Estimated by a model fitted to DFT

Q: What does estimated r2SCAN+rVV10 give for I4/mcm Ir3Si(101) on Pmmn TaNi3(010)?
A: The ideal work of separation (W_sep) is 5.25 J/m².

Q: What does estimated r2SCAN+rVV10 give for P4mm PbTiO3(100) on R-3m Bi4Te3(10-11)?
A: The ideal work of separation (W_sep) is 0.31 J/m².

Task: estimate the estimated r2SCAN+rVV10 result for WO₃ (001) (P4/nmm) covered by YAg (110) (Pm3̄m) (remark: this method failed a lab check: work of separation).
Answer: ideal work of separation (W_sep) 2.62 J/m²

Q: What does estimated r2SCAN+rVV10 give for TeO₃ (011̄2) (R3̄c) covered by V₅Si₃ (101) (I4/mcm) (remark: this method failed a lab check: work of separation)?
A: The ideal work of separation (W_sep) is 6.74 J/m².

Q: What does estimated r2SCAN+rVV10 give for RhTe (101̄0) (P6₃/mmc) covered by FeNi₃ (110) (Pm3̄m)?
A: The ideal work of separation (W_sep) is 2.4 J/m².

Task: estimate the estimated r2SCAN+rVV10 result for AcOCl (001) (P4/nmm) covered by InN (112̄0) (P6₃mc).
Answer: ideal work of separation (W_sep) 1.1 J/m²

Task: estimate the estimated r2SCAN+rVV10 result for Cu₂ZnSiS₄ (010) (Pmn2₁) covered by PdTe₂ (0001) (P3̄m1) (remark: this method failed a lab check: work of separation).
Answer: ideal work of separation (W_sep) 0.38 J/m²

Task: estimate the estimated r2SCAN+rVV10 result for Fm-3m PtIn2(110) on Pnnm CaCl2(110) (remark: this method failed a lab check: work of separation).
Answer: ideal work of separation (W_sep) 0.35 J/m²

Task: estimate the estimated r2SCAN+rVV10 result for NiSi₂ (110) (Fm3̄m) covered by Nb₆C₅ (110) (C2/m).
Answer: ideal work of separation (W_sep) 2.76 J/m²

Q: What does estimated r2SCAN+rVV10 give for Ba₂ZnAs₂ (110) (Ibam) covered by RhSi (100) (P2₁3) (remark: this method failed a lab check: work of separation)?
A: The ideal work of separation (W_sep) is 1.19 J/m².

Q: What does estimated r2SCAN+rVV10 give for V (110)/Li₂CO₃ (001) (remark: this method failed a lab check: a work of adhesion's change between two substrates)?
A: The separation work is 1.18 J/m².

Q: What does estimated r2SCAN+rVV10 give for Pm-3n V3Sb(111) on Fm-3m Rb2PtCl6(111) (remark: this method failed a lab check: work of separation)?
A: The ideal work of separation (W_sep) is 1.72 J/m².